BaZrO3/CaHf0.25Ti0.75O3 on Ba0.5Ca0.5ZrO3(001) by an ML model of a dielectric-dependent hybrid + SOC (remark: this method failed a lab check) => ΔE_v (BaZrO3 relative to CaHf0.25Ti0.75O3) -0.43 eV
cubic CaTe (100)/hexagonal BN (0001) by ML-r²SCAN+rVV10 (remark: this method failed a lab check) => work per unit area to separate the interface into two free surfaces 0.29 J/m2
amorphous W25As14Hf5Te56 by ML-r²SCAN+rVV10 (remark: a learned potential made the glass) => energy of formation ΔE_f -0.10 eV/atom
CaGa2O4 (space group Pna21), hydrogen interstitial (H_i), in the growth environment that most promotes this defect by ML-r²SCAN with HSE06 band edges (remark: further charges may be stable) => formation energy (E_F = E_g/2) 0.11 eV
HfH2 in contact with BeTe (001) by ML-r²SCAN with HSE06 band edges (remark: this method failed a lab check) => Schottky barrier Φ_n 1.34 eV
a-Te-As-Si (16 at.% As and 11 at.% Si, balance Te) by ML-r²SCAN+D3 (remark: a learned potential made the glass) => per-atom formation energy 0.09 eV/atom
a-SiO2/a-HfO2 heterostructure with a ternary oxide interlayer of 50 cation% W and 50 cation% Sr by ML-r2SCAN (remark: a learned potential made the glass; this method failed a lab check; the HfO2 is largely crystalline) => threshold voltage shift ΔV_th -0.669 V
a-Ta-Sc-Hf-O (cation ratio Ta:Sc:Hf = 78:14:8) by ML-r2SCAN (remark: a learned potential made the glass) => low-frequency dielectric constant 18.7
face-centered cubic Ag (110)/orthorhombic CsS (010) by ML-r²SCAN+rVV10 (remark: this method failed a lab check) => work per unit area to separate the interface into two free surfaces 0.66 J/m2
Fm-3m Au(111) on F-43m AlAs(111)A, fit 2 by ML-r²SCAN+rVV10 with HSE06 band edges (remark: this method failed a lab check) => Schottky barrier Φ_n 1.09 eV
a-Se-S-Ge-As (15 at.% S, 12 at.% Ge and 3 at.% As, balance Se) by ML-r²SCAN+D3 (remark: a learned potential made the glass) => per-atom formation energy -0.03 eV/atom
Tl2SiO3 (space group P4/n), thallium interstitial migration, ion charge: 2, path: the easiest by ML-HSE06 on a learned potential's paths => migration barrier E_m 0.19 eV